# Predictions of a model fitted to DFT (not simulated directly)

With ML-r2SCAN, we obtain for the (112) surface of Ir$_{2}$Si$_{2}$Tb (I4/mmm, tetragonal) a work function of 4.49 eV.
Calculations on F$_{3}$RbZn (Cmcm, orthorhombic) with ML-r2SCAN+U and HSE06 yield a static permittivity of 7.3.